Estimates for ideal, clean interfaces

surrogate r²SCAN+rVV10 gives SnO(001) covered by BaNbO3(100) (remark: this method failed a lab check: work of separation) an ideal work of separation (W_sep) of 0.7 J/m2.